Machine-learning estimates, not calculations

Calculations on I-4 Zr3Te(100) on I-42d SiO2(001) with surrogate r2SCAN+rVV10 (remark: this method failed a lab check: work of separation) yield an interface separation energy of 2.26 J/m^2.

With surrogate r2SCAN+rVV10, we obtain for rhombohedral Th₃N₄(0001) with a fluorite-type NiSi₂(111) overlayer (remark: this method failed a lab check: work of separation) an interface separation energy of 2.63 J/m^2.